Estimates for ideal, clean interfaces

According to estimated r2SCAN+rVV10, I41/amd Sn(110) on I4/mmm TiAl3(112) has a W_sep of 1.7 J/m^2.

At the estimated r2SCAN+rVV10 level, Au (111)/B-terminated rhombohedral MoB2-structured MoB2 (0001) (remark: this method has passed no lab check, and failed one on pairs that react) shows a W_sep of 2.4 J/m^2.

At the estimated r2SCAN+rVV10 level, cubic ZrO2 (111) on a cubic GeTe (111) substrate shows a W_sep of 0.6 J/m^2.

At the estimated r2SCAN+rVV10 level, HoTl (100) on a V2O5 (001) substrate (remark: this method failed a lab check: work of separation) shows a W_sep of 4.6 J/m^2.

At the estimated r2SCAN+rVV10 level, Ti2AlN (0001) on a La2O2Se (0001) substrate (remark: this method failed a lab check: work of separation) shows a W_sep of 1.9 J/m^2.

According to estimated r2SCAN+rVV10, Ti2O (10-10) on a WSe2 (0001) substrate (remark: this method failed a lab check: work of separation) has a W_sep of 1.7 J/m^2.

According to estimated r2SCAN+rVV10, ZrSi2 (010) on a LaCuO3 (01-12) substrate has a W_sep of 5.9 J/m^2.

According to estimated r2SCAN+rVV10, Ta (100) on a La2BiO2 (103) substrate has a W_sep of 2.3 J/m^2.

According to estimated r2SCAN+rVV10, Fm-3m Cu(110) on I-42d CuInS2(110) (remark: this method failed a lab check: work of separation) has a W_sep of 1.5 J/m^2.

According to estimated r2SCAN+rVV10, Be (0001)/B-type pentoxide-structured Ta2O5 (110) (remark: this method failed a lab check: a work of adhesion's change between two substrates) has a W_sep of 1.1 J/m^2.

At the estimated r2SCAN+rVV10 level, Hf2Si (001) on a BAsO4 (100) substrate (remark: this method failed a lab check: work of separation) shows a W_sep of 3.9 J/m^2.

According to estimated r2SCAN+rVV10, Sr(111) on VB(101) (CrB structure) (remark: this method has passed no lab check, and failed one on pairs that react) has a W_sep of 2.1 J/m^2.

According to estimated r2SCAN+rVV10, P63/mmc Mo2GaC(0001) on P63/mmc Ti3AlC2(0001) has a W_sep of 5.7 J/m^2.

At the estimated r2SCAN+rVV10 level, SrPd2 (100) on a WO3 (001) substrate (remark: this method failed a lab check: work of separation) shows a W_sep of 2.3 J/m^2.

At the estimated r2SCAN+rVV10 level, TbAs (100) on a CoGe (001) substrate shows a W_sep of 2.1 J/m^2.

At the estimated r2SCAN+rVV10 level, P63/mmc Zr(0001) on P-3m1 BaMg2Bi2(0001) (remark: this method failed a lab check: work of separation) shows a W_sep of 1.7 J/m^2.

According to estimated r2SCAN+rVV10, KMgF3 (100) on a Ga4GeO8 (20-1) substrate has a W_sep of 0.4 J/m^2.

According to estimated r2SCAN+rVV10, HoTl (110) on a Ti3O (0001) substrate has a W_sep of 3.1 J/m^2.

At the estimated r2SCAN+rVV10 level, I4/mmm TiH2(101) on P3121 Se(10-10) (remark: this method failed a lab check: work of separation) shows a W_sep of 1.3 J/m^2.

At the estimated r2SCAN+rVV10 level, TeO2 (101) on a ScVO4 (110) substrate shows a W_sep of 0.6 J/m^2.

According to estimated r2SCAN+rVV10, P63/mmc Tm(10-11) on P-3m1 CaZn2As2(0001) (remark: this method failed a lab check: work of separation) has a W_sep of 2.2 J/m^2.

At the estimated r2SCAN+rVV10 level, HfW2 (110) on a TmTl (100) substrate shows a W_sep of 3.5 J/m^2.

At the estimated r2SCAN+rVV10 level, P4/mmm Ba2Nb5O9(001) on P-3m1 SrZn2P2(0001) (remark: this method failed a lab check: work of separation) shows a W_sep of 0.9 J/m^2.

At the estimated r2SCAN+rVV10 level, CuTe (001) on an InS (010) substrate (remark: this method failed a lab check: work of separation) shows a W_sep of 0.3 J/m^2.

According to estimated r2SCAN+rVV10, HfGe2 (001) on a MgSe (100) substrate (remark: this method failed a lab check: work of separation) has a W_sep of 0.9 J/m^2.

At the estimated r2SCAN+rVV10 level, ScSi (010) on an YCu5 (10-10) substrate shows a W_sep of 2.5 J/m^2.

According to estimated r2SCAN+rVV10, P-3m1 SrZn2P2(0001) on F-43m BeSe(110) has a W_sep of 0.5 J/m^2.

According to estimated r2SCAN+rVV10, LaTe (100) on a Ti3O (0001) substrate has a W_sep of 1.8 J/m^2.

According to estimated r2SCAN+rVV10, body-centered cubic W (110) on a Co2Al9 (011) substrate has a W_sep of 4.3 J/m^2.

At the estimated r2SCAN+rVV10 level, Re (0001) on a V2AlC (0001) substrate shows a W_sep of 5.9 J/m^2.

According to estimated r2SCAN+rVV10, Pt (111)/B-type pentoxide-structured Ta2O5 (110) (remark: this method failed a lab check: a work of adhesion's change between two substrates) has a W_sep of 1.2 J/m^2.

At the estimated r2SCAN+rVV10 level, P63/mmc PtSb(10-11) on F-43m ScAuSn(100) (remark: this method failed a lab check: work of separation) shows a W_sep of 2.5 J/m^2.